Approximate values from a learned model for known or invented materials (not first-principles results)

When Ag–Zr–As amorphous alloy (80 at.% Ag, 5 at.% Zr and 15 at.% As) is calculated with ML-r2SCAN+rVV10 (remark: a learned potential made the glass), the Young's modulus is 55 GPa.
We ran ML-r2SCAN+rVV10 on W–Ga–B amorphous alloy (82 at.% W, 6 at.% Ga and 12 at.% B, mass density 2.917 g cm⁻³) (remark: a learned potential made the glass) and found that its Young's modulus is 372 GPa.
When Fe–Co–Zr amorphous alloy (81 at.% Fe, 16 at.% Co and 3 at.% Zr) is calculated with ML-DFT-r2SCAN (remark: a learned potential made the glass; the modulus is about 15% above a fully relaxed glass's), the Young's modulus is 149 GPa.
We ran ML-r2SCAN+rVV10 on a-HfAlON (25.8 at.% Hf, 17.9 at.% Al, 11.8 at.% O and 44.5 at.% N) (remark: a learned potential made the glass) and found that its Young's modulus is 180 GPa.
When amorphous germanium gallium lanthanum oxide (Ga/(Ge+Ga+La) = 0.09, La/(Ge+Ga+La) = 0.08) is calculated with ML-r2SCAN+rVV10 (remark: a learned potential made the glass), the Young's modulus is 54 GPa.
We ran ML-DFT-r2SCAN on Nb–Co–Si–B amorphous alloy (51 at.% Nb, 16 at.% Co, 14 at.% Si and 19 at.% B) (remark: a learned potential made the glass; the modulus is about 15% above a fully relaxed glass's) and found that its Young's modulus is 190 GPa.
When amorphous silicon indium tungsten zinc oxide (In/(Si+In+W+Zn) = 0.28, W/(Si+In+W+Zn) = 0.24, Zn/(Si+In+W+Zn) = 0.18) is calculated with ML-r2SCAN+rVV10 (remark: a learned potential made the glass), the Young's modulus is 65 GPa.
When a-TeBON (33.5 at.% Te, 5.9 at.% B, 30.3 at.% O and 30.3 at.% N) is calculated with ML-r2SCAN+rVV10 (remark: a learned potential made the glass), the Young's modulus is 41.5 GPa.
We ran ML-r2SCAN+rVV10 on amorphous La45Zr27Nb21Bi7 oxide (remark: a learned potential made the glass) and found that its Young's modulus is 89 GPa.
We ran ML-r2SCAN+rVV10 on a-AlMgON (39.4 at.% Al, 6.9 at.% Mg, 29 at.% O and 24.7 at.% N) (remark: a learned potential made the glass) and found that its Young's modulus is 185 GPa.
When amorphous Sn42Ga33Si25 oxide is calculated with ML-r2SCAN+rVV10 (remark: a learned potential made the glass), the Young's modulus is 103 GPa.
We ran ML-DFT-r2SCAN on Zr–Nb–Fe–B amorphous alloy (29 at.% Zr, 25 at.% Nb, 22 at.% Fe and 24 at.% B) (remark: a learned potential made the glass; the modulus is about 15% above a fully relaxed glass's) and found that its Young's modulus is 126 GPa.